Please note that all values here are machine-learned estimates of the indicated method's results, not actual calculations or measurements. Some random noise has been added.

The binding energy (positive if they attract) (between neutral defects) for a defect pair of an As-for-Cd substitution and a Bi-for-Cd substitution (AsCd–BiCd) in zincblende cadmium(II) telluride, according to ML-estimated hybrid DFT (HSE06), is 0.7 eV.
ML-estimated hybrid DFT (HSE06) predicts the binding energy (positive if they attract) (between neutral defects) for Co_i–C_i in zinc blende boron monoarsenide to be 1.8 eV.
Question: For an extra Zn atom on the monolayer and substitutional Li on the W site in adjacent positions in the ML WSe2 lattice, what is the neutral-pair binding energy in ML-estimated hybrid DFT (HSE06)? Answer: about 2.3 eV.
With ML-estimated hybrid DFT (HSE06), the E_bind (neutral defects, energy cost of separating the pair) for the Sr_Zn–Se_Te complex in TeZn is 0.8 eV.
The binding energy (positive if they attract) (between neutral defects) that ML-estimated hybrid DFT (HSE06) assigns to the F$_{\mathrm{i}}$–Ba$_{\mathrm{Sn}}$ pair in cassiterite (SnO$_{2}$) is 1.39 eV.
This section concerns the Hf–S complex (Hf_i–S_i) in cubic BAs (F-43m, No. 216), whose binding energy E_b (energy cost of separating the pair) for neutral pair from neutral constituents in ML-estimated hybrid DFT (HSE06) is 1.87 eV.
For the binding energy for neutral defects (isolated defects minus complex) for beryllium incorporated on the zirconium sublattice complexed with hydrogen in an interstitial position in zircon-type ZrSiO4, the ML-estimated hybrid DFT (HSE06) value is 5.74 eV.
Density functional theory with ML-estimated hybrid DFT (HSE06) puts the binding energy (separated minus paired, all defects neutral) for the Li_W substitutional defect as a nearest neighbour of an extra vanadium atom on the monolayer in ML WSe2 at about 3.1 eV.
For the (Li(i)–H(i)) defect complex in cubic Sc2O3 (Ia-3), the binding energy (positive if they attract) (between neutral defects) expected from ML-estimated hybrid DFT (HSE06) is about 0.5 eV.
Result for As on Zn's site next to interstitial Na in ZnTe (F-43m), ML-estimated hybrid DFT (HSE06) level, association energy for neutral pair from neutral constituents (positive = bound): 0.8 eV.
With ML-estimated hybrid DFT (HSE06), the binding energy (positive = bound) for neutral pair from neutral constituents for a complex of a Mn-on-Zn substitution and an Au-on-Zn substitution in zinc-blende ZnS (#216) is about 3.3 eV.
Here the binding energy (positive if they attract) (between neutral defects) for Nb on Cu's site next to Sc on Cu's site in Cu2O (Pn-3m) is given by ML-estimated hybrid DFT (HSE06) as 0.9 eV.
Note on the boron-lithium pair (BMg–LiMg) in MgO: binding energy of the complex (positive means attraction) for neutral defects with ML-estimated hybrid DFT (HSE06) is about 5.5 eV.
At the ML-estimated hybrid DFT (HSE06) level, the association energy (isolated defects minus complex) for neutral pair from neutral constituents for F on Sb's site next to interstitial Ru in zinc-blende GaSb (F-43m) is about 2.40 eV.
For reference, the ML-estimated hybrid DFT (HSE06) binding energy (positive if they attract) (between neutral defects) for a pair made of tantalum in an interstitial position and manganese at the lanthanum position (Taᵢ–Mn_La) in rhombohedral lanthanum aluminate is about 8.0 eV.
